compound, theory, remark, predicted bandgap energy with band tails included [eV]
amorphous 67.6Al2O3-17.6Y2O3-14.8TiO2 (mol%), ML-r2SCAN, a learned potential made the glass, 3.4
amorphous Si58Y42 oxide, ML-r2SCAN, a learned potential made the glass, 4.7